Rough figures, taken from calculations and perturbed at random.

Q: What is the approximate r2SCAN highest saddle-point energy for solute jumps for diffusion of the In_Hf-V_Hf complex in monoclinic hafnium oxide (net charge -5) (remark: The guest and the vacancy have formal charges of one sign, so they may repel, and be kept together only by the definition)? A: 1.1 eV.
In the approximate r2SCAN description of In migration by the vacancy mechanism in Al2O3 (C2/m, θ-phase, on Al's site, paired with a vacancy of Al, charge -3), the migration barrier Em in the [0 1 0] direction is about 2.28 eV.
At the approximate r2SCAN level, the change in the band offsets of Al0.25Ga0.75As relative to GaAs for Bi substituting for As at the Al0.25Ga0.75As/GaAs(001) heterointerface (1.56×10¹⁴/cm²) is 0.00 eV.
Approximate HSE06 predicts the E_bind (energy released on pairing) for neutral defects for Zr replacing Ga neighboring Ti replacing Ga (Zr_Ga–Ti_Ga) in beta-gallium oxide to be 0.2 eV.
Method: approximate r2SCAN+rVV10; property: work of separation per unit area; structure: R-3m Ti5Al2C3(0001) on F-43m SiGe(110) (remark: this method failed a lab check: work of separation); value: about 3.25 J/m2.
The approximate HSE06 metastable (0/-) level's depth below the conduction band minimum for Sn replacing Al (Sn_Al) in AlN (aluminum nitride) is about 1.38 eV.
The short answer is that the approximate HSE06 E_bind (energy released on pairing) for neutral defects for N replacing O neighboring N replacing O (N_O–N_O) in rutile germanium dioxide is 0.3 eV.
In the case of Al replacing Ga neighboring Al replacing Ga (Al_Ga–Al_Ga) in InGaZnO4 (IGZO) (P2/m, compositionally ordered alloy), the E_bind (energy released on pairing) for EF at midgap from approximate HSE06 is -0.29 eV.
The Em in the (0 0 1) plane that approximate r2SCAN assigns to diffusion of the Te_Si-V_Si complex in 4H-silicon carbide (doubly negative) is 4.72 eV.
For a system consisting of arsenic occupying Ge or Si lattice sites at the interface of Si0.75Ge0.25 on (110)-oriented silicon (1.19×10¹⁴/cm²) (remark: the alloy is an ordered stand-in), the approximate HSE06 segregation energy from bulk Si is 0.09 eV.
Property: ΔE for solute transfer (bulk GaN → bulk In0.25Ga0.75N); system: O substituting for N at the In0.25Ga0.75N/GaN(0001) heterointerface (2.85×10¹⁴/cm²); approximate HSE06 value: -0.45 eV.
For reference, the approximate r2SCAN with hybrid band edges hole barrier from the semiconductor into the insulator for the 4H-SiC–amorphous B0.5Ti0.5O1.07N0.46 interface (remark: a learned potential made the glass) is about 0.55 eV.
